crystal; method; remark; result
AlInN2 (100) [wurtzite (11-20)]/Cu2ZnSnS4 (100) interface; ML-r2SCAN+rVV10 with HSE06 band edges; -; barrier height for holes going from AlInN2 to Cu2ZnSnS4 -1.12 eV
CaF2 (110)/WSe2 (0001) interface; ML-r2SCAN+rVV10 with HSE06 band edges; -; barrier height for holes going from CaF2 to WSe2 -3.87 eV
P4/nmm PrOCl(001) on Fm-3m NaF(100); ML-r2SCAN+rVV10 with HSE06 band edges; 4f levels left out; barrier height for holes going from PrOCl to NaF 0.86 eV
Fm-3m KI(100) on Pna21 BeSiN2(010); ML-r2SCAN+rVV10 with HSE06 band edges; -; barrier height for holes going from KI to BeSiN2 0.28 eV
SrAu2O4 (100)/PbTe (111) interface, coincidence cell 3; ML-r2SCAN+rVV10 with HSE06 band edges; -; barrier height for holes going from SrAu2O4 to PbTe -1.80 eV
P212121 BaSiO3(001) on Pmc21 AlGaN2(010) [wurtzite (10-10)]; ML-r2SCAN+rVV10 with HSE06 band edges; -; barrier height for holes going from BaSiO3 to AlGaN2 -1.65 eV
Pna21 MgGeN2(100) on P42/ncm AuI(001); ML-r2SCAN+rVV10 with HSE06 band edges; -; barrier height for holes going from MgGeN2 to AuI -1.16 eV
cubic C (100)/K2O (111) interface, coincidence cell 2; ML-r2SCAN+rVV10 with HSE06 band edges; -; barrier height for holes going from C to K2O -1.29 eV
Ga4GeO8 (20-1)/CaCN2 (01-12) interface; ML-r2SCAN+rVV10 with HSE06 band edges; -; barrier height for holes going from Ga4GeO8 to CaCN2 -2.84 eV
LaGaO3 (001)/CuInS2 (101) interface; ML-r2SCAN+rVV10 with HSE06 band edges; -; barrier height for holes going from LaGaO3 to CuInS2 -2.59 eV
HgCdTe2 (100) [zincblende (110)]/AgTaF6 (001) interface; ML-r2SCAN+rVV10 with HSE06 band edges; -; barrier height for holes going from HgCdTe2 to AgTaF6 2.34 eV
La2O2Se (0001)/CoSb3 (110) interface; ML-r2SCAN+rVV10 with HSE06 band edges; -; barrier height for holes going from La2O2Se to CoSb3 -1.37 eV
hexagonal BN (0001)/Ag2BaSnS4 (010) interface; ML-r2SCAN+rVV10 with HSE06 band edges; -; barrier height for holes going from BN to Ag2BaSnS4 -1.24 eV
SrGa2Te4 (010)/MgBr2 (0001) interface; ML-r2SCAN+rVV10 with HSE06 band edges; -; barrier height for holes going from SrGa2Te4 to MgBr2 4.17 eV
R-3m CaCN2(01-12) on P63/mmc BaAgP(10-10), fit 2; ML-r2SCAN+rVV10 with HSE06 band edges; -; barrier height for holes going from CaCN2 to BaAgP -2.43 eV
c-BN (110)/Ag2GeO3 (001) interface; ML-r2SCAN+rVV10 with HSE06 band edges; -; barrier height for holes going from BN to Ag2GeO3 -0.46 eV
R3m MoS2(0001) on Fd-3m Si(100), fit 4; ML-r2SCAN+rVV10 with HSE06 band edges; -; barrier height for holes going from MoS2 to Si -0.11 eV
hexagonal Si3N4 (10-10)/Bi4Si3O12 (110) interface; ML-r2SCAN+rVV10 with HSE06 band edges; -; barrier height for holes going from Si3N4 to Bi4Si3O12 0.85 eV
Pbca PdSe2(001) on I4mm Pb2ZrTiO6(110) [perovskite (100)]; ML-r2SCAN+rVV10 with HSE06 band edges; -; barrier height for holes going from PdSe2 to Pb2ZrTiO6 0.63 eV
BeTe (111)A/InTaO4 (010) interface; ML-r2SCAN+rVV10 with HSE06 band edges; -; barrier height for holes going from BeTe to InTaO4 3.73 eV
Pm-3m ScF3(110) on P42/mmc PtS(101); ML-r2SCAN+rVV10 with HSE06 band edges; -; barrier height for holes going from ScF3 to PtS -5.20 eV
SiC (110) [F-43m]/Ca2Nb2O7 (110) interface; ML-r2SCAN+rVV10 with HSE06 band edges; -; barrier height for holes going from SiC to Ca2Nb2O7 0.74 eV
Ca3SnO (110)/HfS2 (0001) interface; ML-r2SCAN+rVV10 with HSE06 band edges; -; barrier height for holes going from Ca3SnO to HfS2 1.90 eV
InGaSb2 (100) [zincblende (110)]/trigonal SiO2 (01-11) interface; ML-r2SCAN+rVV10 with HSE06 band edges; -; barrier height for holes going from InGaSb2 to SiO2 4.20 eV